| Formula | Theory | Remark | ΔE_form [eV atom⁻¹] |
|---|---|---|---|
| amorphous Hf–Al–Ti–Sr–O (16.5 at.% Hf, 9.2 at.% Al, 5.5 at.% Ti, 5.5 at.% Sr and 63.3 at.% O) | ML-r²SCAN+rVV10 | a learned potential made the glass | -3.52 |
| amorphous Se57Nb28Ti15 oxide | ML-r²SCAN+rVV10 | a learned potential made the glass | -1.93 |
| amorphous In–Zn–Al–Sn–O (32.3 at.% In, 3.6 at.% Zn, 2.4 at.% Al, 2 at.% Sn and 59.7 at.% O) | ML-r²SCAN+rVV10 | a learned potential made the glass | -1.85 |
| amorphous B59Mg29Si12 oxide | ML-r²SCAN+rVV10 | a learned potential made the glass | -2.71 |
| PtBP glass (atomic ratio Pt:B:P = 87:4:9) | ML-r2SCAN meta-GGA | a learned potential made the glass | -0.17 |
| amorphous Y–Al–Ta–O–N (15.4 at.% Y, 13.4 at.% Al, 10.7 at.% Ta, 41.8 at.% O and 18.8 at.% N) | ML-r²SCAN+rVV10 | a learned potential made the glass | -2.83 |
| amorphous Te76Ta21Nb3 oxide | ML-r²SCAN+rVV10 | a learned potential made the glass | -1.59 |
| amorphous GeAsTeS (atomic ratio Ge:As:Te:S = 22:32:31:15) | ML-r²SCAN+rVV10 | a learned potential made the glass | 0.02 |
| amorphous Zn72Pb20Se8 oxide | ML-r²SCAN+rVV10 | a learned potential made the glass | -1.50 |
| amorphous Ga–In–W–Zn–O (12.6 at.% Ga, 10.8 at.% In, 7.1 at.% W, 6.7 at.% Zn and 62.9 at.% O) | ML-r²SCAN+rVV10 | a learned potential made the glass | -1.94 |
| amorphous Ta51Hf38Si11 oxynitride with 42% N | ML-r²SCAN+rVV10 | a learned potential made the glass | -2.45 |
| amorphous Ca–La–O–N (37.2 at.% Ca, 16.7 at.% La, 13.8 at.% O and 32.3 at.% N) | ML-r²SCAN+rVV10 | a learned potential made the glass | -1.64 |
| amorphous AlGeSbTe (atomic ratio Al:Ge:Sb:Te = 17:25:27:31) | ML-r²SCAN+rVV10 | a learned potential made the glass | -0.08 |
| amorphous GeAsSbSe (atomic ratio Ge:As:Sb:Se = 39:13:9:39) | ML-r²SCAN+rVV10 | a learned potential made the glass | -0.06 |
| amorphous Se oxide | ML-r²SCAN+rVV10 | a learned potential made the glass | -1.02 |
| amorphous CoNiGe (atomic ratio Co:Ni:Ge = 36:10:54) | ML-r2SCAN meta-GGA | a learned potential made the glass | 0.04 |
| amorphous BSeS (atomic ratio B:Se:S = 5:76:19) | ML-r²SCAN+rVV10 | a learned potential made the glass | 0.04 |
| amorphous GeSbTeSe (atomic ratio Ge:Sb:Te:Se = 55:6:20:19) | ML-r²SCAN+rVV10 | a learned potential made the glass | 0.04 |
| amorphous Si–B–La–O–N (24.9 at.% Si, 9.6 at.% B, 5.6 at.% La, 34.1 at.% O and 25.7 at.% N) | ML-r²SCAN+rVV10 | a learned potential made the glass | -2.14 |
| amorphous Ni53Si47 oxide | ML-r²SCAN+rVV10 | a learned potential made the glass | -2.43 |
| amorphous Zn–In–O (31.5 at.% Zn, 14.8 at.% In and 53.7 at.% O) | ML-r²SCAN+rVV10 | a learned potential made the glass | -1.61 |
| amorphous NbN (atomic ratio Nb:N = 13:87) | ML-r2SCAN meta-GGA | a learned potential made the glass | -0.44 |
| amorphous Al53Zr30Sc17 oxynitride with 23% N | ML-r²SCAN+rVV10 | a learned potential made the glass | -2.97 |
| amorphous Fe52Zr48 oxide | ML-r²SCAN+rVV10 | a learned potential made the glass | -2.98 |
| amorphous Al46Nb54 at 2.465 g/cm³ | ML-r²SCAN+rVV10 | a learned potential made the glass | 0.03 |
| amorphous In–Hf–Zn–O (20.5 at.% In, 14 at.% Hf, 3.4 at.% Zn and 62.1 at.% O) | ML-r²SCAN+rVV10 | a learned potential made the glass | -2.55 |
| amorphous Hf47Al30Zr13Ta10 oxide | ML-r²SCAN+rVV10 | a learned potential made the glass | -3.51 |
| amorphous W51N35Ir14 | ML-r2SCAN meta-GGA | a learned potential made the glass | 0.00 |
| amorphous Zn–P–Si–O (33.6 at.% Zn, 5.2 at.% P, 4.8 at.% Si and 56.3 at.% O) | ML-r²SCAN+rVV10 | a learned potential made the glass | -1.96 |
| amorphous B:H (64 at.% B and 36 at.% H, mass density 2.213 g cm⁻³) | ML-r²SCAN+rVV10 | a learned potential made the glass | 0.17 |
| amorphous Lu–Ta–Hf–O (19.8 at.% Lu, 8.1 at.% Ta, 7.4 at.% Hf and 64.7 at.% O) | ML-r²SCAN+rVV10 | a learned potential made the glass | -3.60 |
| amorphous In61Al17Hf14Sn8 oxide | ML-r²SCAN+rVV10 | a learned potential made the glass | -2.32 |